Estimated by a model fitted to DFT

We ran ML-predicted r2SCAN+rVV10 on Fm-3m Cu(110) on Fm-3m Rb2S(110) (remark: this method failed a lab check: work of separation) and found that its work of interfacial separation is 0.87 J/m².
We ran ML-predicted r2SCAN+rVV10 on MgO(100) [Fm-3m] covered by CuS2(100) [Pa-3] (remark: this method failed a lab check: work of separation) and found that its work of interfacial separation is 0.54 J/m².
We ran ML-predicted r2SCAN+rVV10 on MgCu2(100) [Fd-3m] covered by Al(111) [Fm-3m] and found that its work of interfacial separation is 2.61 J/m².
When PtSb(10-11) [P6_3/mmc] covered by ScNi2(110) [Fd-3m] is calculated with ML-predicted r2SCAN+rVV10, the work of interfacial separation is 3.38 J/m².